Machine-learning estimates, not calculations

* IrO₂(100) on top of CrB(010): surrogate r2SCAN+rVV10 work of separation per unit area 4.25 J m-2
* Ta₂C(0001) on top of V(100): surrogate r2SCAN+rVV10 work of separation per unit area 4.76 J m-2
* YCu₅(112̄1) on top of V₃Ge(110): surrogate r2SCAN+rVV10 work of separation per unit area 3.71 J m-2
* Sr₂Si(100) on top of TiO₂(101) [I4₁/amd]: surrogate r2SCAN+rVV10 work of separation per unit area 1.38 J m-2
* Pm-3m HoRh(110) on Fd-3m Mg2GeO4(110): surrogate r2SCAN+rVV10 (remark: this method failed a lab check: work of separation) work of separation per unit area 2.78 J m-2
* HfN(100) on top of NbTe₄(110): surrogate r2SCAN+rVV10 work of separation per unit area 1.13 J m-2
* R-3m LiPb(11-20) on Pm-3m VTc(110): surrogate r2SCAN+rVV10 work of separation per unit area 2.41 J m-2
* P4/mmm CoPt(100) on R-3m Bi3Se4(0001): surrogate r2SCAN+rVV10 work of separation per unit area 2.19 J m-2